Machine-learning estimates, not calculations

When P21/c MoO2(10-1) on Pnma NdBO3(011) is calculated with ML-predicted r2SCAN+rVV10 (remark: this method failed a lab check: work of separation), the work of separation (WoS) is 1 J/m². We ran ML-predicted r2SCAN+rVV10 on the rutile RuO2(110)/cubic TiW(100) [bcc (100)] interface and found that its work of separation (WoS) is 6.3 J/m². We ran ML-predicted r2SCAN+rVV10 on the cubic Mo3Si(111)/orthorhombic TaVO5(010) interface (remark: this method failed a lab check: work of separation) and found that its work of separation (WoS) is 2.3 J/m². We ran ML-predicted r2SCAN+rVV10 on Re(0001) on SnO2(100) (rutile structure) (remark: this method failed a lab check: a work of adhesion's change between two substrates) and found that its interfacial cleavage energy is 2.9 J/m². We ran ML-predicted r2SCAN+rVV10 on Im-3m Na(100) on R-3m Ca2PI(10-14) (remark: this method failed a lab check: work of separation) and found that its work of separation (WoS) is 0.3 J/m². We ran ML-predicted r2SCAN+rVV10 on the hexagonal NbSi2(10-10)/cubic TiC(100) interface and found that its work of separation (WoS) is 2.6 J/m². We ran ML-predicted r2SCAN+rVV10 on the L12 HfIr3(110)/orthorhombic PtSi(100) interface and found that its work of separation (WoS) is 4.7 J/m². When the cubic TaN(100)/tetragonal CuAu(001) interface is calculated with ML-predicted r2SCAN+rVV10, the work of separation (WoS) is 2.3 J/m². When the TiSi2(010) [Cmcm]/monoclinic Ir4Si5(001) interface is calculated with ML-predicted r2SCAN+rVV10, the work of separation (WoS) is 3.7 J/m². We ran ML-predicted r2SCAN+rVV10 on the fcc Co(111)/rhombohedral Ni3Se2(10-11) interface and found that its work of separation (WoS) is 2.3 J/m². We ran ML-predicted r2SCAN+rVV10 on Pnnm CaCl2(100) on I-42d MgSiAs2(001) and found that its work of separation (WoS) is 0.6 J/m². We ran ML-predicted r2SCAN+rVV10 on Ce(111) on ZnWO4(010) (wolframite structure) (remark: this method failed a lab check: a work of adhesion's change between two substrates) and found that its interfacial cleavage energy is 2 J/m². When the WC-type ZrTe(11-20)/hexagonal Ti(10-11) interface is calculated with ML-predicted r2SCAN+rVV10, the work of separation (WoS) is 2.5 J/m². When the orthorhombic ZrSi(001)/orthorhombic SrCaSn(100) interface is calculated with ML-predicted r2SCAN+rVV10 (remark: this method failed a lab check: work of separation), the work of separation (WoS) is 1.1 J/m². We ran ML-predicted r2SCAN+rVV10 on the rhombohedral Ni3S2(10-11)/tetragonal NbAs(103) interface and found that its work of separation (WoS) is 1.3 J/m². When the orthorhombic PtGe(001)/orthorhombic CoAsS(010) interface is calculated with ML-predicted r2SCAN+rVV10 (remark: this method failed a lab check: work of separation), the work of separation (WoS) is 1.5 J/m².